gallium oxide (C2/m), Zn incorporated on the Ga sublattice (Zn_Ga) by ML-r²SCAN, against HSE06's band edges -> depth of the defect's deepest level from the nearer band edge 1.47 eV
Cu3AsS4 (I-42m), Ni incorporated on the Cu sublattice (Ni_Cu) by ML-r²SCAN, against HSE06's band edges -> depth of the defect's deepest level from the nearer band edge 0.260 eV
scandium hafnium oxide Sc4Hf3O12 (P1), interstitial P (P_i) by ML-r²SCAN, against HSE06's band edges -> depth of the defect's deepest level from the nearer band edge 2.98 eV
Be2TeSe (I-42d), interstitial S by ML-r²SCAN, against HSE06's band edges -> depth of the defect's deepest level from the nearer band edge 0.94 eV
manganese dioxide (P-3m1), Sb incorporated on the O sublattice (Sb_O) by ML-r²SCAN+rVV10, against HSE06's band edges -> depth of the defect's deepest level from the nearer band edge 1.21 eV
Bi2ZnTiO6 (Amm2), N on O's site by ML-r²SCAN, against HSE06's band edges -> depth of the defect's deepest level from the nearer band edge 1.31 eV
silicon phosphide (C2/m), interstitial H (H_i) by ML-r²SCAN+rVV10, against HSE06's band edges -> depth of the defect's deepest level from the nearer band edge 0.53 eV
Ba4ZrZnW2O15 (Cc), O interstitial (O_i) by ML-r²SCAN, against HSE06's band edges -> depth of the defect's deepest level from the nearer band edge 1.68 eV
RaGe3O4 (P-62c), interstitial Li (Li_i) by ML-r²SCAN, against HSE06's band edges -> depth of the defect's deepest level from the nearer band edge 0.73 eV
Ag2HgGeTeS3 (Cm), interstitial H (H_i) by ML-r²SCAN+rVV10, against HSE06's band edges -> depth of the defect's deepest level from the nearer band edge 0.136 eV
Sc2Si2O7 (Fd-3m), interstitial Cl by ML-r²SCAN, against HSE06's band edges -> depth of the defect's deepest level from the nearer band edge 2.48 eV
wolframite-type gallium niobate, Y incorporated on the Nb sublattice (Y_Nb) by ML-r²SCAN, against HSE06's band edges -> depth of the defect's deepest level from the nearer band edge 1.49 eV
C2GeSiO4 (I-4), vacancy on the Si sublattice (V_Si) by ML-r²SCAN, against HSE06's band edges -> depth of the defect's deepest level from the nearer band edge 2.35 eV
lithium silver sulfide LiAgS (Cmme), Na incorporated on the Li sublattice (Na_Li) by ML-r²SCAN+rVV10, against HSE06's band edges -> depth of the defect's deepest level from the nearer band edge 0.375 eV
scandium aluminum arsenide Sc3AlAs4 (P-43m), interstitial Pd (Pd_i) by ML-r²SCAN+rVV10, against HSE06's band edges -> depth of the defect's deepest level from the nearer band edge 0.352 eV
indium molybdenum oxide In6MoO12 (R-3), Zn incorporated on the In sublattice (Zn_In) by ML-r²SCAN, against HSE06's band edges -> depth of the defect's deepest level from the nearer band edge 1.37 eV
indium gallium aluminum phosphide In4GaAl3P8 (P1), Au incorporated on the P sublattice (Au_P) by ML-r²SCAN+rVV10, against HSE06's band edges -> depth of the defect's deepest level from the nearer band edge 0.95 eV
K3GePo3 (C2/c), interstitial H (H_i) by ML-r²SCAN+rVV10, against HSE06's band edges -> depth of the defect's deepest level from the nearer band edge 0.450 eV
Cu2Sc2TeS3 (C2), interstitial H (H_i) by ML-r²SCAN, against HSE06's band edges -> depth of the defect's deepest level from the nearer band edge 0.67 eV
zinc sulfide (P63mc), Cu incorporated on the Zn sublattice (Cu_Zn) by ML-r²SCAN, against HSE06's band edges -> depth of the defect's deepest level from the nearer band edge 1.28 eV
gallium aluminum arsenide Ga7AlAs8 (F-43m), Mo incorporated on the Ga sublattice (Mo_Ga) by ML-r²SCAN, against HSE06's band edges -> depth of the defect's deepest level from the nearer band edge 0.56 eV
lead chromate (I41/amd), Rb incorporated on the Pb sublattice (Rb_Pb) by ML-r²SCAN, against HSE06's band edges -> depth of the defect's deepest level from the nearer band edge 0.451 eV
Zn4Ta2O9 (P-3c1), Zr on Ta's site by ML-r²SCAN, against HSE06's band edges -> depth of the defect's deepest level from the nearer band edge 0.77 eV